Estimates for ideal, clean interfaces

film of hexagonal NbAu₂(112̄0) on monoclinic Ni₃Sn₄(201̄) by estimated r2SCAN+rVV10 => work of separation 2.78 J/m²
lithium(110)/rock salt-structured sodium fluoride (110) by estimated r2SCAN+rVV10 (remark: this method failed a lab check: a work of adhesion's change between two substrates) => work of separation 0.81 J/m²
film of cubic molybdenum(111) on cubic nickel disilicide (111) by estimated r2SCAN+rVV10 => work of separation 4.09 J/m²
film of hexagonal LiPd(101̄0) on orthorhombic Cu₃Al(100) by estimated r2SCAN+rVV10 => work of separation 3.33 J/m²
film of tetragonal cobalt distannide (110) on cubic potassium chloride (100) by estimated r2SCAN+rVV10 (remark: this method failed a lab check: work of separation) => work of separation 0.35 J/m²
Fm-3m DyH2(111) on P63/mmc Mg(0001) by estimated r2SCAN+rVV10 => work of separation 1.07 J/m²
film of hexagonal molybdenum mononitride (101̄0) on rhombohedral calcium stannate (011̄2) by estimated r2SCAN+rVV10 (remark: this method failed a lab check: work of separation) => work of separation 2.49 J/m²
C2/c Pd5B2(100) on Fd-3m YPt2(110) by estimated r2SCAN+rVV10 => work of separation 3.15 J/m²
film of cubic cobalt(110) on tetragonal copper aluminum diselenide (101) by estimated r2SCAN+rVV10 (remark: this method failed a lab check: work of separation) => work of separation 1.75 J/m²
film of cubic hafnium oxide (110) on hexagonal gallium nitride (112̄0) by estimated r2SCAN+rVV10 => work of separation 1.52 J/m²
film of cubic V₃Ge(110) on orthorhombic calcium stannate (001) by estimated r2SCAN+rVV10 (remark: this method failed a lab check: work of separation) => work of separation 3.97 J/m²
P63/mmc Ta2AlC(0001) on Pm-3m PrHg(110) by estimated r2SCAN+rVV10 => work of separation 2.92 J/m²
CuAu(101)/berlinite-structured gallium phosphate (011̄2) by estimated r2SCAN+rVV10 (remark: this method failed a lab check: a work of adhesion's change between two substrates) => work of separation 0.84 J/m²
Cmcm MgTi2O5(110) on R-3 MgPdF6(01-12) by estimated r2SCAN+rVV10 => work of separation 0.83 J/m²
Pm-3m PrMg(111) on P-31m Ta2N(11-2-1) by estimated r2SCAN+rVV10 => work of separation 2.74 J/m²
film of cubic lithium iodide (100) on cubic barium zirconate (100) by estimated r2SCAN+rVV10 => work of separation 0.81 J/m²